These calculated values have been blurred a little, so none is exact

Crystal; Symmetry; System; Theory; Remark; Result
monoclinic HfO2; P21/c; nearest-neighbor pair of an extra, interstitial Cu atom and La at a Hf site; approximate HSE06; -; defect-pair binding energy for La_Hf(-1) + Cu_i(+2) → La_Hf–Cu_i(+1) 0.4 eV
W; Im-3m; Mg_W-V_W pair, bcc; approximate r2SCAN; -; activation energy for migration (in all three dimensions) 1.88 eV
ZB GaAs; -; nearest-neighbor pair of S substituting for As and a B_Ga substitution; approximate HSE06; -; +1/0 charge-state transition energy above the VBM 1.04 eV
rutile SnO2; P42/mnm; gallium substituting for tin paired with tantalum replacing a tin atom; approximate HSE06; -; binding energy in the neutral charge state 2.73 eV
zinc-blende InP; -; empty In lattice site next to the Sn-on-In substitution; approximate HSE06; "Sn_In–v_In(+1) can rearrange into a lower defect; Sn_In–v_In(0) can rearrange into a lower defect; Sn_In–v_In can rearrange into a lower defect"; E_C − ε(+1/0) 1.37 eV
cubic BN; -; complex of beryllium at a boron site and a V_B vacancy; approximate HSE06; "Be_B–v_B(-3) may not be converged; Be_B–v_B can rearrange into a lower defect"; energy released by the reaction Be_B(-1) + v_B(-2) → Be_B–v_B(-3) -0.92 eV
β-Si3N4; P63/m; Si replacing a N atom beside a Si atom occupying a N site; approximate HSE06; "Si_N–Si_N(-4) may not be converged; some electrons of Si_N–Si_N(-4) may be the host's own"; binding energy (positive if they attract) (Si_N(-1) + Si_N(-1) + 2 e⁻ → Si_N–Si_N(-4)) 0.86 eV
Hf0.5Zr0.5O2 in hafnia's polar orthorhombic form, with Hf and Zr in alternate (001) planes; -; first-neighbour pair formed by substitutional Y on the Zr site and the Ta_Hf substitutional defect; approximate HSE06; some electrons of Ta_Hf–Y_Zr(-3) may be the host's own; -1/-3 transition level relative to the CBM (downward) 0.94 eV
wurtzite GaN; -; 1NN complex of the Sn-on-Ga substitution with the Li-on-Ga substitution; approximate HSE06; -; stabilization energy of the pair in Li_Ga(-2) + Sn_Ga(+1) → Li_Ga–Sn_Ga(-1) 1.06 eV
bulk 2H-MoS2; P6_3/mmc, #194; vanadium interstitial migration, q=+2, unpaired electrons: 3; approximate r²SCAN; r2SCAN's barrier changed by -0.14 eV from the smaller supercell to the larger, so it may not be converged in the cell's size; migration barrier (within the (0 0 1) plane) 1.72 eV
diamond-cubic Ge; Fd-3m; nearest-neighbor pair of a V_Ge vacancy and N in place of one Ge atom; approximate HSE06; -; energy gain upon N_Ge(-1) + v_Ge(-2) → N_Ge–v_Ge(-3) 1.87 eV
Ga2O3; C2/m; C migration by the interstitial mechanism, β-phase, charge +4; approximate r2SCAN; -; diffusion barrier (along [0 1 0]) 1.52 eV
theta-Al2O3; -; N at an O site; approximate HSE06; -; ε(+3/+2) − E_V 0.6 eV
rock-salt TiN; -; substitutional Ru on the Ti sublattice diffusing with a Ti vacancy; approximate r2SCAN; The lowest form has the vacancy as far from the guest as the definition allows, so they may repel, and be kept together only by the definition; migration barrier (in all three dimensions) 3.57 eV
low quartz (SiO2); -; S occupying one O site next to a single N atom replacing O; approximate HSE06; "the host may rearrange around N_O–S_O(+3); N_O–S_O(+3) may not be converged; S_O(+2) may not be converged; the host may rearrange around S_O(+2)"; binding energy (positive if they attract) (N_O(+1) + S_O(+2) → N_O–S_O(+3)) 1.69 eV
zircon, ZrSiO4; -; vacant oxygen site beside an oxygen vacancy; approximate HSE06; -; thermodynamic charge transition level (+4/+1) from the valence band 3.12 eV
Sc2O3; -; Hf on interstitial sites, q = +4, bixbyite; approximate HSE06; In r2SCAN another form that isn't compact lies up to 0.1 eV below the one that the barrier counts from; migration barrier (in all three dimensions) 2.97 eV
SiC; -; Ge in interstitial configuration carrying total charge 0, 4H; approximate r2SCAN; -; rate-limiting migration barrier (within the (0 0 1) plane) 2.35 eV
bixbyite In2O3; Ia-3; Hf on In's site next to interstitial F; approximate HSE06; "Hf_In–F_i can rearrange into a lower defect; F_i(+1) can rearrange into a lower defect; F_i can rearrange into a lower defect"; binding energy (Fermi level at the host's own trapped hole's level) 0.34 eV
Y3Al5O12; Ia-3d; La_int(+3), garnet; approximate r2SCAN; "r2SCAN's barrier changed by -0.34 eV from the smaller supercell to the larger, so it may not be converged in the cell's size; In r2SCAN a form with the displaced host atom further from the guest, or the host further rearranged, lies up to 0.4 eV below the lowest compact form"; migration barrier (in all three dimensions) 1.66 eV
w-AlN; -; Li_Al substitution next to yttrium on the aluminum site; approximate HSE06; the host may rearrange around Li_Al–Y_Al(+1); +1/-1 ionization level above the VBM 1.05 eV
GaP; F-43m; interstitial tantalum diffusion, zinc-blende, charge 0, unpaired electrons: 1; approximate r2SCAN; "The search reached its limit of time before it had tried every likely hop, so a lower path is likelier than usual; If the spin changes on the way, to 3 unpaired electrons, the barrier in r2SCAN could be as low as 1.66 eV; If the spin changes on the way, to 3 unpaired electrons, the barrier in HSE06 could be as low as 1.70 eV"; migration enthalpy (in all three dimensions) 1.99 eV
rutile GeO2; P42/mnm; N in place of one O atom; approximate HSE06; "N_O(+5) can rearrange into a lower defect; N_O(+5) may not be converged; the host may rearrange around N_O(+4); the host may rearrange around N_O(+5)"; +5/+4 thermodynamic level (from VBM) 0.43 eV
Ir; -; Pd_Ir-V_Ir pair, fcc; approximate r2SCAN; -; migration barrier (in all three dimensions) 3.02 eV
ZrO2; P21/c; B(i)^+3, monoclinic; approximate r2SCAN; -; migration barrier (along [0 0 1]) 0.83 eV
AlAs; F-43m; Ta in interstitial configuration in the +2 charge state, zinc-blende, unpaired electrons: 3; approximate r2SCAN; "If the spin changes on the way, to 1 unpaired electrons, the barrier in r2SCAN could be as low as 2.27 eV; If the spin changes on the way, to 1 unpaired electrons, the barrier in HSE06 could be as low as 2.34 eV"; kinetic barrier to long-range diffusion (in all three dimensions) 2.49 eV
crystalline InGaZnO4, with Ga and Zn ordered in rows; -; vacancy of Ga next to a vacancy of O; approximate HSE06; v_Ga can rearrange into a lower defect; complex binding energy for total charge -1 3.11 eV
hexagonal La2O3; -; nearest-neighbour configuration of Al at a site normally held by La and the V_O defect; approximate HSE06; -; pair binding energy at total charge +1 0.56 eV
HfSiO4; I41/amd; F on O's site next to Ti on Hf's site; approximate HSE06; -; distance of the 0/-1 level below the conduction band 1.45 eV
Si2N2O; Cmc21; C in place of one N atom paired with an O vacancy; approximate HSE06; -; ε(+1/0) − E_V 1.79 eV
zinc-blende ZnSe; -; Fe_i in the +1 charge state, unpaired electrons: 3; approximate r2SCAN; The search reached its limit of time before it had tried every likely hop, so a lower path is likelier than usual; migration energy (in all three dimensions) 0.56 eV
diamond; -; H_i in the +1 charge state; approximate HSE06; -; energy barrier for diffusion (excluding formation) (in all three dimensions) 0.16 eV